Learned estimates of DFT results for known or invented materials (not first-principles results).

With ML-r2SCAN+rVV10, we obtain for Fm-3m ThP(100) on Im-3m W(100) (remark: this method failed a lab check) a separation work of 3.5 J/m².

With ML-DFT (r2SCAN), we obtain for HfY4Ir (P4mm) a formation energy of -0.3 eV per atom.

With ML-r2SCAN+rVV10, we obtain for orthorhombic NaCuThTe₃ (No. 63) an effective mass (holes) of 0.9 m₀.

Calculations on Zr2O3(CO3) (P-1) with ML-r2SCAN and r2SCAN+rVV10 yield a total (electronic + ionic) dielectric constant of 13.

Calculations on Sr4Co12Al (Amm2) with ML-DFT (r2SCAN) yield an elastic shear modulus of 28 GPa.

Calculations on triclinic Ba₄PaTa₃Mn₆Cr₂O₃₂ (No. 2) with ML-hybrid DFT (HSE06) yield a high-frequency dielectric constant ε∞ of 4.8.

With ML-r2SCAN+rVV10 with HSE06 band edges, we obtain for the orthorhombic NiSi(011)/loellingite FeAs₂(101) contact (remark: this method failed a lab check) a Schottky barrier height for electrons of 0.7 eV.

Calculations on amorphous As21Te79 with ML-r2SCAN+D3 (remark: a learned potential made the glass) yield a ΔEf of 0.1 eV per atom.

Calculations on SrNbSe3 (Pnma) with ML-DFT (r2SCAN) yield an electron-phonon resistivity at 300 K of 174 μΩ cm.

Calculations on melt-quenched amorphous Ni-N-Hf (24 at.% N and 22 at.% Hf, balance Ni) with ML-DFT (r2SCAN) (remark: a learned potential made the glass) yield an energy of formation of -0.6 eV per atom.

Calculations on the orthorhombic Fe₂CrTe₃ (100) surface (No. 72) with ML-DFT (r2SCAN) yield a VBM depth below vacuum of 4.9 eV.

Calculations on hexagonal TaFe₆Ge₆ (No. 191) with ML-DFT (r2SCAN) yield a formation energy of 0.0 eV per atom.

Calculations on a substitutional Al impurity at the Sn site in monoclinic Mg₂SnSiN₄ (No. 7) with an ML model of the study of a defect (r2SCAN+rVV10, against HSE06's band edges, with one trapped carrier's self-interaction removed) (remark: further charges may be stable) yield a ΔEf of the defect at midgap under optimal growth conditions for its formation of 0.7 eV.

With ML-r2SCAN+rVV10 with HSE06 band edges, we obtain for a substitutional Ni impurity at the Cu site in orthorhombic copper antimony disulfide (CuSbS₂) (No. 62) (remark: further charges may be stable) a (0/−1) thermodynamic transition level above the valence band edge of 1.2 eV.

With ML-r2SCAN+rVV10 with HSE06 band edges, we obtain for Fm-3m LiI(100) on P4/nmm LaSF(001) a valence-band offset (LiI minus LaSF) of 0.5 eV.

With ML-DD-RSH-CAM, we obtain for a substitutional N impurity at the O site in orthorhombic BaMgTe₂O₇ (No. 40) (remark: further charges may be stable) a (+1/0) thermodynamic transition level above the valence band edge of 2.7 eV.